Estimated by a model fitted to DFT

Calculations on tetragonal MnIr (112) deposited on cubic K2Pt (110) with surrogate r²SCAN+rVV10 (remark: this method failed a lab check: work of separation) yield a work of separation W_sep of 1.98 J/m2.

With surrogate r²SCAN+rVV10, we obtain for Ca (111) on a CaMoO4 (112) substrate (remark: this method failed a lab check: a work of adhesion's change between two substrates) a work of separation W_sep of 1.55 J/m2.

Calculations on tetragonal CoSn2 (110) deposited on α-Tl (10-11) with surrogate r²SCAN+rVV10 yield a work of separation W_sep of 1.23 J/m2.

Calculations on marcasite-type NiSb2 (010) deposited on trigonal SnSe2 (0001) with surrogate r²SCAN+rVV10 (remark: this method failed a lab check: work of separation) yield a work of separation W_sep of 0.32 J/m2.

Calculations on hexagonal Nb2AlC (10-10) deposited on rhombohedral CuRhO2 (10-14) with surrogate r²SCAN+rVV10 (remark: this method failed a lab check: work of separation) yield a work of separation W_sep of 3.6 J/m2.

Calculations on Pnma PtGe(001) on P-62m TaN(10-10) with surrogate r²SCAN+rVV10 yield a work of separation W_sep of 2.94 J/m2.

Calculations on cubic YIr2 (110) deposited on post-perovskite CaPtO3 (110) with surrogate r²SCAN+rVV10 (remark: this method failed a lab check: work of separation) yield a work of separation W_sep of 4.61 J/m2.

Calculations on C2/m CoGe(110) on Pm-3m YZn(110) with surrogate r²SCAN+rVV10 yield a work of separation W_sep of 3.12 J/m2.

With surrogate r²SCAN+rVV10, we obtain for NaCl-type TbTe (100) deposited on rhombohedral RbNdSe2 (0001) (remark: this method failed a lab check: work of separation) a work of separation W_sep of 0.26 J/m2.

With surrogate r²SCAN+rVV10, we obtain for Im-3m V(100) on Immm RbO(001) (remark: this method failed a lab check: work of separation) a work of separation W_sep of 0.34 J/m2.

Calculations on Pm-3m VTc(100) on P-3m1 BaMg2Sb2(0001) with surrogate r²SCAN+rVV10 (remark: this method failed a lab check: work of separation) yield a work of separation W_sep of 2.33 J/m2.

Calculations on TaN (10-11) (P-62m) deposited on cubic MgPd (110) with surrogate r²SCAN+rVV10 yield a work of separation W_sep of 2.36 J/m2.

With surrogate r²SCAN+rVV10, we obtain for cubic TaIr3 (111) deposited on cubic Laves phase MgCu2 (111) a work of separation W_sep of 4.25 J/m2.

Calculations on P63/mcm Zr5Al3C(10-10) on Pnnm CrB4(101) with surrogate r²SCAN+rVV10 yield a work of separation W_sep of 3.52 J/m2.

Calculations on monoclinic As2Te3 (001) deposited on trigonal Ge2As2Te5 (0001) with surrogate r²SCAN+rVV10 yield a work of separation W_sep of 0.3 J/m2.

Calculations on orthorhombic BiInO3 (110) deposited on monoclinic NdS2 (100) with surrogate r²SCAN+rVV10 yield a work of separation W_sep of 0.88 J/m2.